Estimates from a network trained on simulations for possibly hypothetical materials:

ML-r²SCAN predicts that tetragonal Ba$_3$Ra$_3$Zn$_2$O$_8$ (P4/nnc) has a static permittivity of 30.
ML-PBEsol+U gives tetragonal Cs$_2$K$_3$BaPu$_2$O$_{10}$ (P4bm) a static permittivity of 13.
ML-r²SCAN+U and HSE06 gives NaCo(TeN4)F·2H2O (P21/m) a static permittivity of 6.4.
ML-r²SCAN predicts that monoclinic BiZnF$_5$ (C2/c) has a static permittivity of 14.
ML-r²SCAN gives tetragonal LiAl$_2$AsSe$_2$ (I$\bar{4}$m2) a static permittivity of 8.
ML-r²SCAN+U and HSE06 gives triclinic Sr$_2$InMoO$_6$ (P1) a static permittivity of 23.
ML-HSEsol predicts that tetragonal AgZnAlAs$_2$ (P$\bar{4}$m2) has a static permittivity of 16.
ML-r²SCAN predicts that orthorhombic CdSb$_2$ (Pna2$_1$) has a static permittivity of 14.
ML-r²SCAN gives rhombohedral LaAgTeSe (R$\bar{3}$m) a static permittivity of 16.
ML-r²SCANh gives GeCO4 (P213) a static permittivity of 4.6.
ML-r²SCAN predicts that Ca2Sb2O5 (Pna21) has a static permittivity of 11.
ML-r²SCAN gives tetragonal RbAu$_2$PO$_4$ (I$\bar{4}$2d) a static permittivity of 7.
ML-r²SCAN+U and HSE06 gives FeMoF6 (R-3) a static permittivity of 7.
ML-r²SCAN and HSE06 gives rhombohedral MgSc$_6$SiO$_{12}$ (R$\bar{3}$) a static permittivity of 14.
ML-r²SCAN gives BaLu2Se4 (Pnma) a static permittivity of 15.
ML-r²SCAN predicts that monoclinic Sm$_2$(SiN$_2$)$_3$ (C2/m) has a static permittivity of 16.
ML-PBEsol+U gives triclinic Sr$_5$Fe$_7$CuGe$_5$O$_{27}$ (P1) a static permittivity of 14.
ML-r²SCAN gives MgBe2N2 (R3) a static permittivity of 10.
ML-r²SCAN predicts that tetragonal Ga$_2$Si$_2$O$_7$ (P4$_1$2$_1$2) has a static permittivity of 7.
ML-r²SCAN gives trigonal Rb$_4$Sc$_2$C$_4$SeO$_{15}$ (P$\bar{3}$m1) a static permittivity of 9.
ML-r²SCAN gives monoclinic AgTiOF$_4$ (P2$_1$/c) a static permittivity of 14.
ML-r²SCAN gives rhombohedral Rb$_2$PdTe$_3$O$_{12}$ (R$\bar{3}$m) a static permittivity of 12.
ML-r²SCAN predicts that La2MoN4 (Fddd) has a static permittivity of 22.
ML-r²SCAN gives monoclinic B$_3$AsO$_3$ (C2/m) a static permittivity of 6.0.